ML-r2SCAN predicts that Hf2MnAu (P4/nmm) has an energy of formation of -0.3 eV per atom.
ML-r2SCAN predicts that an isolated Ti solute atom in body-centered tetragonal In has a heat of solution from its element of 0.3 eV.
ML-HSE06 gives ordered Mg0.875Cd0.125S (R-3m) a predicted band gap of 3.1 eV.
ML-r2SCAN+rVV10 predicts that a CoAl (110) coating on TiO2 (101) (anatase type) (remark: this method failed a lab check) has a work of separation of 1.1 J/m².
ML-r2SCAN with HSE06 band edges gives Si (001) covered by VNi3, with As segregated at the interface (remark: this method failed a lab check) an electron barrier of 0.5 eV.
ML-HSE06 + spin-orbit coupling gives the In0.1875Ga0.8125As0.375P0.625/ZnS0.5Se0.375Te0.125 heterojunction, strained to GaAs (110) (remark: this method failed a lab check) a hole barrier from the first layer into the second of 0.6 eV.
ML-r2SCAN+rVV10 predicts that C18H15N3O (P2_1) has a mean electron mass of 7 electron masses.
ML-r2SCAN gives the K2Li2TiO4 (1 1 -3) surface (P2_1/c) (from the bulk band edges) an ionization potential of 4.8 eV.